Machine-learning estimates for possibly hypothetical materials (not simulated directly):

| Crystal | Method | Remark | Estimated Tauc gap [eV] |
|---|---|---|---|
| SiYON glass (27.3 at.% Si, 10.6 at.% Y, 45.3 at.% O and 16.8 at.% N) | ML-r2SCAN with HSE06's shift | a learned potential made the glass; this method failed a lab check | 5.09 |
| SiLaON glass (30 at.% Si, 10.5 at.% La, 26.8 at.% O and 32.7 at.% N) | ML-r2SCAN with HSE06's shift | a learned potential made the glass; this method failed a lab check | 4.47 |
| amorphous Zn44Zr32Ba24 oxide | ML-r2SCAN with HSE06's shift | a learned potential made the glass; this method failed a lab check | 4.26 |
| LaON glass (44.3 at.% La, 34 at.% O and 21.7 at.% N) | ML-r2SCAN with HSE06's shift | a learned potential made the glass; this method failed a lab check | 2.71 |
| TaAlSiON glass (14.2 at.% Ta, 13 at.% Al, 11.1 at.% Si, 30.9 at.% O and 30.9 at.% N) | ML-r2SCAN with HSE06's shift | a learned potential made the glass; this method failed a lab check | 3.62 |
| niobium yttrium oxide glass (Nb0.69Y0.31O2.19) | ML-r2SCAN with HSE06's shift | a learned potential made the glass; this method failed a lab check | 4.36 |
| SiCaHfON glass (23 at.% Si, 9 at.% Ca, 7 at.% Hf, 45.2 at.% O and 15.9 at.% N) | ML-r2SCAN with HSE06's shift | a learned potential made the glass; this method failed a lab check | 4.73 |
| hafnium aluminum silicon oxide glass (Hf0.44Al0.42Si0.14O1.79) | ML-r2SCAN with HSE06's shift | a learned potential made the glass; this method failed a lab check | 5.84 |
| calcium titanium oxide glass (Ca0.7Ti0.3O1.3) | ML-r2SCAN with HSE06's shift | a learned potential made the glass; this method failed a lab check | 4.75 |
| Te-Sb-Ge glass (41 at.% Sb and 9 at.% Ge, balance Te) | ML-r2SCAN with HSE06's shift | a learned potential made the glass; this method failed a lab check | 0.53 |
| Se-Te-Ge-P glass (33 at.% Te, 16 at.% Ge and 13 at.% P, balance Se) | ML-r2SCAN with HSE06's shift | a learned potential made the glass; this method failed a lab check | 0.98 |
| ZrCaON glass (34.8 at.% Zr, 4.3 at.% Ca, 34.7 at.% O and 26.2 at.% N) | ML-r2SCAN with HSE06's shift | a learned potential made the glass; this method failed a lab check | 3.12 |
| tin lanthanum oxide glass (Sn0.55La0.45O1.775) | ML-r2SCAN with HSE06's shift | a learned potential made the glass; this method failed a lab check | 3.51 |
| hafnium aluminum niobium silicon oxide glass (Hf0.61Al0.18Nb0.16Si0.05O1.99) | ML-r2SCAN with HSE06's shift | a learned potential made the glass; this method failed a lab check | 4.44 |
| aluminum titanium lanthanum oxide glass (Al0.73Ti0.19La0.08O1.595) | ML-r2SCAN with HSE06's shift | a learned potential made the glass; this method failed a lab check | 4.48 |
| amorphous Bi71In29 oxide | ML-r2SCAN with HSE06's shift | a learned potential made the glass; this method failed a lab check | 2.99 |
| yttrium calcium aluminum oxide glass (Y0.47Ca0.28Al0.25O1.36) | ML-r2SCAN with HSE06's shift | a learned potential made the glass; this method failed a lab check | 5.26 |
| amorphous Hf41Bi39Si20 oxynitride with 50% N | ML-r2SCAN with HSE06's shift | a learned potential made the glass; this method failed a lab check | 2.86 |
| germanium tantalum oxide glass (Ge0.69Ta0.31O2.155) | ML-r2SCAN with HSE06's shift | a learned potential made the glass; this method failed a lab check | 5.04 |
| indium silicon aluminum tin oxide glass (In0.53Si0.25Al0.13Sn0.09O1.67) | ML-r2SCAN with HSE06's shift | a learned potential made the glass; this method failed a lab check | 3.09 |
| SiBaCaON glass (22 at.% Si, 18.8 at.% Ba, 4 at.% Ca, 32 at.% O and 23.2 at.% N) | ML-r2SCAN with HSE06's shift | a learned potential made the glass; this method failed a lab check | 3.67 |
| amorphous Sn66S34 oxide | ML-r2SCAN with HSE06's shift | a learned potential made the glass; this method failed a lab check | 3.26 |
| S-Y-Te glass (28 at.% Y and 28 at.% Te, balance S) | ML-r2SCAN with HSE06's shift | a learned potential made the glass; this method failed a lab check | 1.55 |
| SiZrON glass (37.6 at.% Si, 2.4 at.% Zr, 19.8 at.% O and 40.2 at.% N) | ML-r2SCAN with HSE06's shift | a learned potential made the glass; this method failed a lab check | 3.83 |